ZnGa2GeS6 (space group C2/c)
functional: ML-r2SCAN+rVV10 shifted to the HSE06 gap
static electronic birefringence: 0.076

KMgBe2(BO3)2F (space group P-31c, no. 163)
functional: ML-r2SCAN meta-GGA
modulus of elasticity: 172 GPa

Na10Zn2Cd3Si5Te15Se5 (space group Cm)
functional: ML-r2SCAN+rVV10 and r2SCAN
hydrostatic piezoelectric strain coefficient (magnitude): 1.99 pC/N

Nd2Fe2P12O31 (space group Cmce, no. 64)
functional: ML-r2SCAN meta-GGA
hole effective mass along [001]: 24.0 m_e